compound, space group, functional, bulk modulus of elasticity [GPa]
PtIn3, Pnma, ML-r2SCAN meta-GGA, 85
ordered Sr3Ga0.5Al0.5, I4/mmm, ML-r2SCAN meta-GGA, 18
Pd3Zr5Hf2Sr3S11, P-6m2, ML-r2SCAN meta-GGA, 94
SrMg2As2O8, P-3, ML-r2SCAN meta-GGA, 73
Pt3CuTi4, P4mm, ML-r2SCAN meta-GGA, 186
Rh3Pt18Pd12Zn4Ti17, R3, ML-r2SCAN meta-GGA, 206
CoSr2SbO6, P-1, ML-r2SCAN+U, 149
YSbO4, I41/a, ML-r2SCAN meta-GGA, 150
HfAlCu2S6, R3, ML-r2SCAN meta-GGA, 71
UV3Te2Cl6, P21/c, ML-r2SCAN+rVV10, 23
Pd5Te4, I4/m, ML-r2SCAN meta-GGA, 84
Ru3Ti3SiP2, P-62m, ML-r2SCAN+rVV10, 230